At the ML model of a learned potential level, As5Te95 glass shows a density of 5.86 g/cm^3.
According to an ML model of a learned potential, amorphous Sb50Sr35Sc15 oxide has a density of 4.43 g/cm^3.
At the ML model of a learned potential level, Ge5Si24Se71 glass shows a density of 3.23 g/cm^3.
According to an ML model of a learned potential, Ga21Si4Te75 glass has a density of 5.27 g/cm^3.
At the ML model of a learned potential level, amorphous Si79La16Y5 oxide shows a density of 3.00 g/cm^3.
According to an ML model of a learned potential, amorphous Al oxynitride with 32% N has a density of 2.98 g/cm^3.
According to an ML model of a learned potential, Ge41As17Te38Se4 glass has a density of 5.17 g/cm^3.
At the ML model of a learned potential level, Ge0.67Y0.2Ta0.13O1.152N0.542 glass shows a density of 4.92 g/cm^3.
At the ML model of a learned potential level, Si0.9La0.07Al0.03O1.442N0.338 glass shows a density of 2.74 g/cm^3.
According to an ML model of a learned potential, amorphous Sb85Ti15 oxide has a density of 4.38 g/cm^3.
According to an ML model of a learned potential, (La2O3)0.352(Al2O3)0.287(SiO2)0.295(TiO2)0.066 glass has a density of 4.50 g/cm^3.
According to an ML model of a learned potential, amorphous Sb56Al19La15Y10 oxide has a density of 4.73 g/cm^3.
According to an ML model of a learned potential, Ga8Si9Se83 glass has a density of 3.93 g/cm^3.
According to an ML model of a learned potential, As54Sb20S26 glass has a density of 4.44 g/cm^3.
At the ML model of a learned potential level, (Sc2O3)0.354(SiO2)0.462(Ta2O5)0.185 glass shows a density of 4.43 g/cm^3.
According to an ML model of a learned potential, Ga4Si5Sb15Se76 glass has a density of 4.51 g/cm^3.